Surrogate-model predictions

Fm-3m HfN(100) on P4/nmm ZrSiSe(001) by estimated r²SCAN+rVV10 -> work of separation 1.3 J/m²
cubic CsCl(100) with a tetragonal FePt(001) overlayer by estimated r²SCAN+rVV10 (remark: this method failed a lab check: work of separation) -> work of separation 0.7 J/m²
hexagonal WSe2(0001) with an orthorhombic BaZnF4(010) overlayer by estimated r²SCAN+rVV10 -> work of separation 0.3 J/m²
hexagonal V2AlC(0001) with a hexagonal WB2(10-12) overlayer by estimated r²SCAN+rVV10 -> work of separation 5.2 J/m²